# Approximate values from a learned model for known or invented materials (not simulated directly)

When C19H14O2S3 [P-1] is calculated with ML-r2SCAN and r2SCAN+rVV10, the electronic permittivity is 3.53.
We ran ML-r2SCAN on KAs3O5 [C2/m] and found that its electronic permittivity is 3.44.
When ZnZr(SeO4)3 [P-1] is calculated with ML-HSE06, the electronic permittivity is 2.89.
We ran ML-r2SCAN+U+rVV10 and HSE06 on Rb3Mn2Cl7 [I4/mmm] and found that its electronic permittivity is 2.74.
When K₅CoO₂Se [Amm2, orthorhombic] is calculated with ML-HSE06, the electronic permittivity is 3.22.
We ran ML-r2SCAN on Nd₄Zr₃O₁₂ [P-1, triclinic] and found that its electronic permittivity is 4.30.
When Cs₃RbHfBi₄Sb₃ [C2/m, monoclinic] is calculated with ML-r2SCAN, the electronic permittivity is 7.57.
When Ca₇Mg₉Zn₈Cd₇O₃₁ [Pnma, orthorhombic] is calculated with ML-r2SCAN and HSE06, the electronic permittivity is 3.75.
We ran ML-HSE06 on SrTlNiMoO6 [Fm-3m] and found that its electronic permittivity is 6.36.
We ran ML-r2SCAN on GaAsO4 [P-4m2] and found that its electronic permittivity is 3.09.
When Zn₄Pb₂Se₂SO₁₅ [C2/c, monoclinic] is calculated with ML-r2SCAN, the electronic permittivity is 3.63.
When ordered Ba₀.₅Ca₀.₅Se [Pmn2₁, orthorhombic] is calculated with ML-r2SCAN and r2SCAN+rVV10, the electronic permittivity is 5.13.
When BaSnS₂ [P2₁/c, monoclinic] is calculated with ML-HSE06, the electronic permittivity is 6.32.
We ran ML-r2SCAN on CaPdF₄ [I4/mcm, tetragonal] and found that its electronic permittivity is 2.81.
We ran ML-r2SCAN on Ca₂SnSiP₄ [I-4, tetragonal] and found that its electronic permittivity is 8.2.
We ran ML-HSE06 on Ga₂TiBr₈ [P2₁, monoclinic] and found that its electronic permittivity is 3.43.
When NiPt₄S₅ [P6₃/mcm, hexagonal] is calculated with ML-HSE06, the electronic permittivity is 11.6.
We ran ML-r2SCAN and r2SCAN+rVV10 on Sn3GeS8 [P2/m] and found that its electronic permittivity is 7.05.
When Ba₂La₂Cu₂Ge₂S₁₁ [P4/mmm, tetragonal] is calculated with ML-r2SCAN and HSE06, the electronic permittivity is 5.78.
When Y3Mo(PO4)4 [P1] is calculated with ML-HSE06, the electronic permittivity is 3.03.
We ran ML-r2SCAN on Mg2(GeHf2O2N)(BO3) [Ama2] and found that its electronic permittivity is 5.51.
We ran ML-HSE06 on BeWF6 [P3] and found that its electronic permittivity is 2.24.
When MnGe₂O₅ [C2/c, monoclinic] is calculated with ML-HSE06, on the structure from r2SCAN, the electronic permittivity is 3.66.
When CaTiO₃ [Pm-3m, cubic] is calculated with ML-HSE06, the electronic permittivity is 5.06.
When MgV4O10 [Amm2] is calculated with ML-HSE06, the electronic permittivity is 3.62.
When CsSe3S3 [C2/c] is calculated with ML-r2SCAN and r2SCAN+rVV10, the electronic permittivity is 5.41.
When Na₃Ca₂NbO₆ [Fddd, orthorhombic] is calculated with ML-HSE06, the electronic permittivity is 3.24.
When LiYO₂ [Pbcm, orthorhombic] is calculated with ML-HSE06, on the structure from r2SCAN, the electronic permittivity in HSE06 is 3.36.
When CuBaCl₄·4H₂O [P-1, triclinic] is calculated with ML-r2SCAN+rVV10 and HSE06, the electronic permittivity is 2.73.
We ran ML-r2SCAN on CsTlNa₂Li₁₂Si₄O₁₆ [I4/m, tetragonal] and found that its electronic permittivity is 2.92.
We ran ML-r2SCAN on CsCuHfSe₂S [Cmcm, orthorhombic] and found that its electronic permittivity by r2SCAN is 7.34.
We ran ML-r2SCAN+U on Sr₄ON₂ [C2/m, monoclinic] and found that its electronic permittivity is 5.51.